{"compound": "Ba2CrO5", "space_group": "C2/m", "system": "(20-1) surface, from the bulk band edges", "method": "ML-DFT-HSE06", "ionization potential [eV]": 5.6}
{"compound": "AgTaF6", "space_group": "P-1", "system": "(01-1) surface, from the bulk band edges", "method": "ML-DFT-r2SCAN", "ionization potential [eV]": 7.8}
{"compound": "Mn5S8(110) surface", "space_group": "C2/m, monoclinic", "system": "from the bulk band edges", "method": "ML-DFT-HSE06", "ionization potential [eV]": 6.1}
{"compound": "NaBe4TaO7", "space_group": "P63mc", "system": "(0001) surface, from the bulk band edges", "method": "ML-DFT-r2SCAN", "ionization potential [eV]": 5.8}
{"compound": "GdO24Sc15(001) surface", "space_group": "I41/a, tetragonal", "system": "from the bulk band edges", "method": "ML-DFT-r2SCAN", "ionization potential [eV]": 6.0}
{"compound": "CoLaO6Te(10-12) surface", "space_group": "P-31c, trigonal", "system": "from the bulk band edges", "method": "ML-DFT-HSE06", "ionization potential [eV]": 7.8}
{"compound": "Ag2Sb2S5", "space_group": "P-1", "system": "(001) surface, from the bulk band edges", "method": "ML-r²SCAN+rVV10", "ionization potential [eV]": 5.3}
{"compound": "Be2SiON2", "space_group": "Pmc21", "system": "(010) surface, from the bulk band edges", "method": "ML-DFT-r2SCAN", "ionization potential [eV]": 6.5}
{"compound": "SrMgSbF", "space_group": "R-3m", "system": "(10-14) surface, from the bulk band edges", "method": "ML-DFT-HSE06", "ionization potential [eV]": 4.0}
{"compound": "BeGe2P2(110) surface", "space_group": "P2, monoclinic", "system": "from the bulk band edges", "method": "ML-DFT-r2SCAN", "ionization potential [eV]": 5.1}
{"compound": "BiNbO6Sr2(100) surface", "space_group": "Pn-3, cubic", "system": "from the bulk band edges", "method": "ML-DFT-r2SCAN", "ionization potential [eV]": 4.2}
{"compound": "B5H3O11Sr2(10-1) surface", "space_group": "C2, monoclinic", "system": "from the bulk band edges", "method": "ML-DFT-r2SCAN", "ionization potential [eV]": 6.8}
{"compound": "RaSrSiGeO6", "space_group": "Cm", "system": "(112) surface, from the bulk band edges", "method": "ML-DFT-HSE06", "ionization potential [eV]": 7.1}
{"compound": "O6Ru2Si(010) surface", "space_group": "Pnma, orthorhombic", "system": "from the bulk band edges", "method": "ML-DFT-r2SCAN", "ionization potential [eV]": 6.5}
{"compound": "perovskite CrO3Tb(010) surface", "system": "from the bulk band edges", "method": "ML-DFT-HSE06", "remark": "4f levels left out", "ionization potential [eV]": 6.1}
{"compound": "BaK2MgO8P2(0001) surface", "space_group": "P-3, trigonal", "system": "from the bulk band edges", "method": "ML-DFT-HSE06", "ionization potential [eV]": 6.2}
{"compound": "AlCa3N3(001) surface", "space_group": "Pnma, orthorhombic", "system": "from the bulk band edges", "method": "ML-DFT-r2SCAN", "ionization potential [eV]": 2.3}
{"compound": "H6In2N4O6(010) surface", "space_group": "P21/c, monoclinic", "system": "from the bulk band edges", "method": "ML-DFT-HSE06", "ionization potential [eV]": 7.4}
{"compound": "CaMg3O4(100) surface", "space_group": "Pm-3n, cubic", "system": "from the bulk band edges", "method": "ML-r²SCAN+U", "ionization potential [eV]": 4.5}
{"compound": "Ca3IrO6(100) surface", "space_group": "P21/c, monoclinic", "system": "from the bulk band edges", "method": "ML-DFT-HSE06", "ionization potential [eV]": 6.0}
{"compound": "Br4FeO4Rb6Y(010) surface", "space_group": "P-1, triclinic", "system": "from the bulk band edges", "method": "ML-DFT-HSE06", "ionization potential [eV]": 4.5}
{"compound": "HfO7Si2V(100) surface", "space_group": "C2, monoclinic", "system": "from the bulk band edges", "method": "ML-DFT-HSE06", "ionization potential [eV]": 5.5}
{"compound": "Ag3PS4(010) surface", "space_group": "Pmn21, orthorhombic", "system": "from the bulk band edges", "method": "ML-DFT-r2SCAN", "ionization potential [eV]": 5.7}
{"compound": "As3In5Se3(001) surface", "space_group": "Pmm2, orthorhombic", "system": "from the bulk band edges", "method": "ML-DFT-HSE06", "ionization potential [eV]": 5.7}
{"compound": "BaGa2O4", "space_group": "P21/m", "system": "(10-3) surface, from the bulk band edges", "method": "ML-DFT-r2SCAN", "ionization potential [eV]": 5.3}
{"compound": "Cl2CrFGa(118) surface", "space_group": "P4/mmm, tetragonal", "system": "from the bulk band edges", "method": "ML-r²SCAN+U", "ionization potential [eV]": 5.0}
{"compound": "C6H6BaN10O2S(102) surface", "space_group": "P-1, triclinic", "system": "from the bulk band edges", "method": "ML-r²SCAN+rVV10", "ionization potential [eV]": 6.2}
{"compound": "Br6SnZr(010) surface", "space_group": "P2/c, monoclinic", "system": "from the bulk band edges", "method": "ML-r²SCAN+rVV10", "ionization potential [eV]": 6.6}
{"compound": "Bi2FrRaRbSr(010) surface", "space_group": "Pmc21, orthorhombic", "system": "from the bulk band edges", "method": "ML-DFT-HSE06", "ionization potential [eV]": 2.3}
{"compound": "BaZr2Ti4O13", "space_group": "C2/m", "system": "(100) surface, from the bulk band edges", "method": "ML-DFT-HSE06", "ionization potential [eV]": 7.4}
{"compound": "P3N5", "space_group": "C2/c", "system": "(100) surface, from the bulk band edges", "method": "ML-DFT-HSE06", "ionization potential [eV]": 7.2}
{"compound": "ZnCO3·5H2O(011) surface", "space_group": "P1, triclinic", "system": "from the bulk band edges", "method": "ML-r²SCAN+rVV10", "ionization potential [eV]": 6.7}